Learned estimates of DFT results for real and hypothetical materials (not first-principles results)

compound	symmetry	functional	E_form [eV atom⁻¹]
Ga2HfN5Ta	P2_1, monoclinic	ML-DFT-r2SCAN	-1.04